AgTm6N3Cl10 in Cm, No. 8 by ML-r2SCAN → mean electron effective mass 1.54 electron masses
NiH24C14S6N6 in Pc, No. 7 by ML-r²SCAN+rVV10 → mean electron effective mass 11.7 electron masses
FeMnKF6 in Imma, No. 74 by ML-r²SCAN+U → mean electron effective mass 7.6 electron masses
MnNiF5·2H2O in Imma, No. 74 by ML-r²SCAN+U → mean electron effective mass 5.0 electron masses
Zn3Fe2WP6O24 in P1, No. 1 by ML-r²SCAN+U → mean electron effective mass 24.1 electron masses
LiBrO3 in P21, No. 4 by ML-r²SCAN+rVV10 → mean electron effective mass 2.8 electron masses
Zn2Al2Mg3O8 in P21/c, No. 14 by ML-r2SCAN → mean electron effective mass 0.39 electron masses
Ga20Sc9Y3O48 in Ia-3d, No. 230 by ML-r2SCAN → mean electron effective mass 0.49 electron masses
NaSi2As3 in P42/nmc by ML-r2SCAN → mean electron effective mass 0.32 electron masses
Tl3AsSe3 in R3m by ML-r²SCAN+rVV10 → mean electron effective mass 0.36 electron masses
CaCsF3 in Pm-3m, No. 221 by ML-r2SCAN → mean electron effective mass 0.49 electron masses
MnBaF6 in P-6m2, No. 187 by ML-r²SCAN+U → mean electron effective mass 9.1 electron masses
La2BaTeS3 in Cmcm, No. 63 by ML-r²SCAN+rVV10 → mean electron effective mass 0.64 electron masses
Ta2La2As2CNO10 in P-421m, No. 113 by ML-r2SCAN → mean electron effective mass 4.8 electron masses
C42H24N4 in P-1, No. 2 by ML-r²SCAN+rVV10 → mean electron effective mass 4.4 electron masses
Bi2BaO4 in C2/c, No. 15 by ML-r²SCAN+U → mean electron effective mass 1.09 electron masses